Estimates for ideal, clean interfaces

estimated r²SCAN+rVV10 predicts that Al₃Sc(111) on a Ta-terminated Ta₂AlC(0001) substrate (remark: this method has passed no lab check, and failed one on pairs that react) has a W_sep of 3.9 J/m².
estimated r²SCAN+rVV10 gives orthorhombic FeAl₆(001)/rhombohedral RbHoSe₂(0001) (remark: this method failed a lab check: work of separation) a W_sep of 0.2 J/m².
estimated r²SCAN+rVV10 gives hexagonal YGa₂(0001)/chalcopyrite AgAlTe₂(110) (remark: this method failed a lab check: work of separation) a W_sep of 1.8 J/m².
estimated r²SCAN+rVV10 gives CsCl-type YbIn(110)/Ruddlesden-Popper Ca₃Ti₂O₇(100) (remark: this method failed a lab check: work of separation) a W_sep of 1.1 J/m².
estimated r²SCAN+rVV10 gives SiO₂(110) (I4̄2d)/rosiaite-type PbSb₂O₆(101̄1) a W_sep of 2.1 J/m².
estimated r²SCAN+rVV10 gives I-42d AgGaS2(101) on R-3m ScAlCO(10-11) a W_sep of 1.6 J/m².
estimated r²SCAN+rVV10 predicts that P212121 GeF2(011) on F-43m CdTe(110) has a W_sep of 0.2 J/m².
estimated r²SCAN+rVV10 gives tetragonal Sn(110)/CsCl-type TmTl(110) a W_sep of 1.7 J/m².
estimated r²SCAN+rVV10 gives cubic Mo₃Si(100)/C15 YNi₂(100) a W_sep of 4.4 J/m².
estimated r²SCAN+rVV10 gives Fm-3m ThN(100) on I-4 Cu2ZnGeTe4(001) (remark: this method failed a lab check: work of separation) a W_sep of 1.9 J/m².
estimated r²SCAN+rVV10 predicts that bcc Ta(110)/tetragonal CoPt(001) has a W_sep of 6 J/m².
estimated r²SCAN+rVV10 predicts that Au(111) on a VB(111) substrate (remark: this method has passed no lab check, and failed one on pairs that react) has a W_sep of 3 J/m².
estimated r²SCAN+rVV10 gives MAX-phase Ti₂GaN(0001)/monoclinic TaSe₃(101̄) a W_sep of 2.6 J/m².
estimated r²SCAN+rVV10 gives bcc Ra(100)/tetragonal AgYTe₂(001) (remark: this method failed a lab check: work of separation) a W_sep of 0.8 J/m².
estimated r²SCAN+rVV10 predicts that monoclinic TaSe₃(101̄)/α-Ti₃AlC₂(0001) has a W_sep of 2.7 J/m².
estimated r²SCAN+rVV10 predicts that Pd(001) on a LaPO₄(010) substrate (remark: this method failed a lab check: a work of adhesion's change between two substrates) has a W_sep of 0.8 J/m².